- LuZrNb3V3S8 [P3m1], (01-12) surface: ML-r2SCAN work function 3.81 eV
- Zn3Ir [Pm-3n], (110) surface plane: ML-r2SCAN work function 4.13 eV
- Sm2PbSr [I41/amd], (001) surface: ML-r2SCAN+rVV10 work function 2.78 eV
- VFe2Pd [Cmcm], (001) surface: ML-r2SCAN work function 4.68 eV